Surrogate-model predictions for real and hypothetical materials

ML-DFT-PBEsol gives orthorhombic PtHf2Ge4 [Cmcm] a shear elastic modulus of 68 GPa.

ML-DFT-r2SCAN gives MgNi9Zn2 [P4/mmm] a plasma energy of 4.70 eV.

ML-r2SCAN with HSE06 band edges predicts that the Mo5Si3/InAlP2(001) contact (remark: this method failed a lab check) has a ΦBn of 1.09 eV.

ML-RPBE predicts that orthorhombic SnAu2Ge(0 0 1) [Pmmn] has a RPBE ΔE_ads(*H) of 0.28 eV.